Th2Co (I4/mcm), (211)-oriented surface
functional: ML-RPBE
Ead of H using RPBE: -0.63 eV

YCu2GaAl (Imm2), (130) surface
functional: ML-RPBE
Ead of C using RPBE: 2.48 eV

YNi4Au (P-6m2), (10-10)-oriented surface
functional: ML-r²SCAN
r²SCAN adsorption energy of H: -0.94 eV

Pd3Ga2 (I4/mmm), (301)-oriented surface
functional: an ML model of the study of adsorption in HSE06+D4 (starting from r²SCAN+rVV10's structures)
O adsorption energy (HSE06+D4): 0.95 eV

Ag2CdGeTe3S (Cm), (010)-oriented surface
functional: an ML model of the study of adsorption in HSE06 (starting from r²SCAN+rVV10's structures)
ΔE_ads(CO) at the HSE06 level: -0.27 eV

Co7Si2Mo6P5 (P-62m), (10-11)-oriented surface
functional: ML-RPBE
Ead of H using RPBE: -0.72 eV

Ti3CoSi2C (Fd-3m), (100)-oriented surface
functional: an ML model of the study of adsorption in HSE06+D4 (starting from r²SCAN+rVV10's structures)
O adsorption energy (HSE06+D4): -2.58 eV

PtAg (P63/mmc), (11-20) surface
functional: ML-RPBE
Ead of C using RPBE: 2.50 eV

Sn5As4Se (C2/m), (001) surface
functional: an ML model of the study of adsorption in HSE06 (starting from r²SCAN's structures)
ΔE_ads(COOH) at the HSE06 level: -0.07 eV

ScRh4Cd3 (I4/mmm), (112)-oriented surface
functional: an ML model of the study of adsorption in HSE06 (starting from r²SCAN+rVV10's structures)
HSE06 adsorption energy of S: -2.33 eV

YTaFeB5W (Cmm2), (010) surface
functional: ML-r²SCAN
r²SCAN adsorption energy of N: -1.72 eV

Ta3Ge (Pm-3n), (211)-oriented surface
functional: an ML model of the study of adsorption in HSE06+D4 (starting from r²SCAN's structures)
ΔE_ads(CO) at the HSE06-D4 level: -3.19 eV

CuAuZn4 (C2/m), (010)-oriented surface
functional: ML-r²SCAN
r²SCAN adsorption energy of H: 0.08 eV

NaSrHg (P4/nmm), (100)-oriented surface
functional: an ML model of the study of adsorption in HSE06+D4 (starting from r²SCAN's structures)
ΔE_ads(OH) at the HSE06-D4 level: -1.83 eV

HfRh6In5 (Cmmm), (111)-oriented surface
functional: ML-RPBE
Ead of H using RPBE: -0.39 eV

La2Ni2Pb (P4/mbm), (201)-oriented surface
functional: ML-RPBE
Ead of N using RPBE: -0.57 eV